{"formula": "single-layer GaTe in contact with NbS2", "xc": "ML-r2SCAN+rVV10 with HSE06 band edges", "remark": "this method failed a lab check", "n-SBH [eV]": 1.80}
{"formula": "amorphous S66Al34 oxynitride with 28% N", "xc": "ML-HSE", "remark": "a learned potential made the glass", "estimated E_g including tail states [eV]": 4.35}
{"formula": "tetragonal Be3GePN5", "sg": "P-4", "xc": "ML-r²SCAN", "modulus of rigidity [GPa]": 188}
{"formula": "TaNbFe2O8", "sg": "P2/c", "xc": "ML-r2SCAN+U", "CBM effective mass [m₀]": 10.2}
{"formula": "single-layer MoSSe (S side down) in contact with CoSi2(111)", "xc": "ML-r2SCAN+rVV10 with HSE06 band edges", "remark": "this method failed a lab check", "n-SBH [eV]": 0.77}
{"formula": "monoclinic Ag2SrF8", "sg": "Pm", "case": "F vacancy diffusion, ion charge: -1, path: the easiest", "xc": "ML-HSE06 on a learned potential's paths", "migration barrier [eV]": 0.47}
{"formula": "YMg2Ni", "sg": "Cmcm", "xc": "ML-r²SCAN", "bulk modulus [GPa]": 59}
{"formula": "triclinic W2NiK2O8(101) slab", "sg": "P-1", "xc": "ML-r2SCAN+U", "VBM depth below vacuum [eV]": 5.60}